Machine-learning estimates, not calculations

We ran surrogate r2SCAN+rVV10 on Be(0001) bonded to WSi₂(001) (remark: this method has passed no lab check, and failed one on pairs that react) and found that its work of separation W_sep is 2.46 J m⁻².